Machine-learning estimates, not calculations

According to estimated r2SCAN+rVV10, Ca(001) on SrHfO3(001) (orthorhombic perovskite structure) (remark: this method failed a lab check: a work of adhesion's change between two substrates) has an interface separation energy of 1.16 J/m2.
At the estimated r2SCAN+rVV10 level, Fd3̄m LaMg₂(111) on top of I4̄2d AgInSe₂(103) (remark: this method failed a lab check: work of separation) shows a work of separation per unit area of 2.31 J/m2.
According to estimated r2SCAN+rVV10, Pm3̄m NbO(110) on top of P4mm BaTiO₃(100) (remark: this method failed a lab check: work of separation) has a work of separation per unit area of 1.81 J/m2.
At the estimated r2SCAN+rVV10 level, Fd3̄m LaPt₂(111) on top of Pm3̄m CuAu₃(100) shows a work of separation per unit area of 2.95 J/m2.
At the estimated r2SCAN+rVV10 level, F4̄3m ZnS(110) on top of Pm3̄m BaZrO₃(110) shows a work of separation per unit area of 1.08 J/m2.
At the estimated r2SCAN+rVV10 level, Fm3̄m Co₂FeAl(110) on top of I4̄2d AgGaS₂(101) (remark: this method failed a lab check: work of separation) shows a work of separation per unit area of 1.84 J/m2.
According to estimated r2SCAN+rVV10, P6/mmm YSi₂(112̄0) on top of P6̄m2 WN(101̄2) has a work of separation per unit area of 3.17 J/m2.
According to estimated r2SCAN+rVV10, P2₁3 PdGa(110) on top of P2₁2₁2₁ Ag₂GeO₃(001) (remark: this method failed a lab check: work of separation) has a work of separation per unit area of 2.25 J/m2.
At the estimated r2SCAN+rVV10 level, Fm-3m Ir(100) on P4/mmm FePt(101) shows a work of separation per unit area of 4.82 J/m2.
According to estimated r2SCAN+rVV10, I4/mcm CuAl₂(211) on top of P6₃/mmc Zn(0001) has a work of separation per unit area of 1.66 J/m2.
At the estimated r2SCAN+rVV10 level, Fd3̄m LiGa(111) on top of R3̄m B₆As(101̄1) (remark: this method failed a lab check: work of separation) shows a work of separation per unit area of 2.04 J/m2.
According to estimated r2SCAN+rVV10, Fm3̄m TaC(100) on top of P3₁21 BeF₂(101̄1) (remark: this method failed a lab check: work of separation) has a work of separation per unit area of 0.9 J/m2.
At the estimated r2SCAN+rVV10 level, R3̄m HgIn(101̄4) on top of Pm3̄m CsBr(110) (remark: this method failed a lab check: work of separation) shows a work of separation per unit area of 0.34 J/m2.
According to estimated r2SCAN+rVV10, I4/mmm NbPd₃(001) on top of P6₃/mmc LaSeF(101̄0) (remark: this method failed a lab check: work of separation) has a work of separation per unit area of 0.91 J/m2.
According to estimated r2SCAN+rVV10, C2/c LaNbO₄(221̄) on top of R3̄m TlErS₂(0001) has a work of separation per unit area of 0.31 J/m2.
At the estimated r2SCAN+rVV10 level, Tl(0001) on BaWO4(101) (scheelite structure) (remark: this method failed a lab check: a work of adhesion's change between two substrates) shows an interface separation energy of 0.44 J/m2.
At the estimated r2SCAN+rVV10 level, Im3̄m Nb(111) on top of P3̄m1 CaI₂(0001) (remark: this method failed a lab check: work of separation) shows a work of separation per unit area of 0.66 J/m2.
At the estimated r2SCAN+rVV10 level, P4₁32 Nb₃Al₂C(100) on top of P6₃/mmc Zn(0001) shows a work of separation per unit area of 2.72 J/m2.
According to estimated r2SCAN+rVV10, C2/m CuAl(001) on top of Fm3̄m Co₂FeAl(111) has a work of separation per unit area of 3.93 J/m2.
According to estimated r2SCAN+rVV10, I4₁/amd YSi₂(001) on top of Fm3̄m BaTe(100) (remark: this method failed a lab check: work of separation) has a work of separation per unit area of 0.58 J/m2.
According to estimated r2SCAN+rVV10, I4/mmm ZrH₂(101) on top of Pm3̄m TiTc(100) has a work of separation per unit area of 4 J/m2.
At the estimated r2SCAN+rVV10 level, Cmcm LaRh(001) on top of R3̄m Sb(0001) shows a work of separation per unit area of 1.66 J/m2.
According to estimated r2SCAN+rVV10, C2/m Pt₃Si(111̄) on top of Pmc2₁ AlGaN₂(100) [wurtzite (11-20)] (remark: this method failed a lab check: work of separation) has a work of separation per unit area of 2.71 J/m2.
At the estimated r2SCAN+rVV10 level, Fm3̄m NdTe(100) on top of Fm3̄m NdSe(100) shows a work of separation per unit area of 0.84 J/m2.
According to estimated r2SCAN+rVV10, Im3̄m W(100) on top of Pm3̄m Ti₃InN(111) has a work of separation per unit area of 4.73 J/m2.
According to estimated r2SCAN+rVV10, P4₂/nmc Nb₄O₅(100) on top of P3₂21 SiO₂(101̄1) (remark: this method failed a lab check: work of separation) has a work of separation per unit area of 2.84 J/m2.
According to estimated r2SCAN+rVV10, Pm3̄m LaPb₃(110) on top of P4/mbm Ta₃B₂(100) has a work of separation per unit area of 2.31 J/m2.
According to estimated r2SCAN+rVV10, I4₁md NbAs(101) on top of P6₃/mmc CuS(0001) has a work of separation per unit area of 2.55 J/m2.
According to estimated r2SCAN+rVV10, Na(110) deposited on MoSi-terminated Mo₃Si(001) (A15 type) (remark: this method has passed no lab check, and failed one on pairs that react) has an interface separation energy of 1.52 J/m2.
According to estimated r2SCAN+rVV10, Fm3̄m ZrC(100) on top of Pm3̄m FeNi₃(100) has a work of separation per unit area of 3.18 J/m2.
According to estimated r2SCAN+rVV10, P3̄m1 HfTe₂(0001) on top of F4̄3m AlAs(111)A (remark: this method failed a lab check: work of separation) has a work of separation per unit area of 0.55 J/m2.
At the estimated r2SCAN+rVV10 level, Pm3̄m HfRu(100) on top of I4/mcm Co₂B(211) shows a work of separation per unit area of 5.2 J/m2.